Values estimated by a neural network for materials that may not exist:

Q: What does ML-r²SCAN give for Ti3Au/4H-SiC(000-1)?
A: The interface energy is 1.23 J/m^2.

Task: estimate the ML-r²SCAN result for Mg2Cu/BP(110).
Answer: interface energy 1.27 J/m^2

Task: estimate the ML-r²SCAN result for Sc3In/ZnTe(110).
Answer: interface energy -0.68 J/m^2

Task: estimate the ML-r²SCAN result for VP/GaAs(001).
Answer: interface energy 1.55 J/m^2

Q: What does ML-r²SCAN give for K/Ge(111)?
A: The interface energy is -0.02 J/m^2.

Task: estimate the ML-r²SCAN result for Gd3Si5/β-Ga2O3(100).
Answer: interface energy -2.90 J/m^2

Q: What does ML-r²SCAN give for NbAl3/BeTe(001)?
A: The interface energy is 1.31 J/m^2.

Q: What does ML-r²SCAN give for Ir2P/β-Ga2O3(001)?
A: The interface energy is 1.41 J/m^2.

Task: estimate the ML-r²SCAN result for YGa6/ZnO(10-10).
Answer: interface energy -0.65 J/m^2

Task: estimate the ML-r²SCAN result for V3Ir/diamond(111).
Answer: interface energy 3.58 J/m^2

Q: What does ML-r²SCAN give for Zn/In2AsP(110)?
A: The interface energy is 0.58 J/m^2.

Task: estimate the ML-r²SCAN result for AuIn2/AlP(110).
Answer: interface energy 1.04 J/m^2

Task: estimate the ML-r²SCAN result for Zr2Rh on 4H-SiC(000-1).
Answer: interface energy 0.84 J/m^2

Q: What does ML-r²SCAN give for NbB/6H-SiC(0001)?
A: The interface energy is 2.78 J/m^2.

Task: estimate the ML-r²SCAN result for V3Pd/6H-SiC(0001).
Answer: interface energy 1.44 J/m^2

Task: estimate the ML-r²SCAN result for Pd5In3 on BAs(001).
Answer: interface energy 0.76 J/m^2